Learned estimates of DFT results:

ML-r2SCAN+U predicts that BiMn5O8 (C2/m) has a distance to the next valence band of its spin of 0.13 eV.
ML-r2SCAN meta-GGA predicts that Ra4RhIr2O10 (Cmc2_1) has a distance to the next valence band of its spin of 0.01 eV.
ML-r2SCAN+U predicts that TiV2O6 (P2_1) has a distance to the next valence band of its spin of 0.01 eV.
ML-r2SCAN+U gives Ba14Mn7Nb7Ru3O46 (I4/m) a distance to the next valence band of its spin of 0.04 eV.
ML-r2SCAN+rVV10 predicts that Ge20H18N4O15As2V4 (P-1) has a distance to the next valence band of its spin of 0.05 eV.
ML-r2SCAN+U+rVV10 predicts that Ni5(TeO3)4F2 (C2/c) has a distance to the next valence band of its spin of 0.01 eV.
ML-r2SCAN+rVV10 predicts that Cs2NaEuBr6 (Fm-3m) has a distance to the next valence band of its spin of 0.00 eV.
ML-r2SCAN+U predicts that ZnMnCoO6 (P42nm) has a distance to the next valence band of its spin of 0.02 eV.
ML-r2SCAN+U gives TiMn2NbP3C2O18 (P-1) a distance to the next valence band of its spin of 0.09 eV.
ML-r2SCAN+U predicts that Co2Pd2PbSe3O12 (R-3) has a distance to the next valence band of its spin of 0.02 eV.
ML-r2SCAN+U gives CsGe2VF8 (Pmm2) a distance to the next valence band of its spin of 0.07 eV.
ML-r2SCAN meta-GGA gives Fr2NaCrH6 (P-3m1) a distance to the next valence band of its spin of 0.00 eV.
ML-r2SCAN meta-GGA predicts that NdSnCuTe3 (Pnma) has a distance to the next valence band of its spin of 0.01 eV.
ML-r2SCAN+U predicts that MgCo3MnO8 (C2) has a distance to the next valence band of its spin of 0.08 eV.
ML-r2SCAN+U predicts that Ni3Bi4Pt2Pb3O18 (Pmn2_1) has a distance to the next valence band of its spin of 0.02 eV.
ML-r2SCAN+U gives GeV2(P2O7)2 (P1) a distance to the next valence band of its spin of 0.06 eV.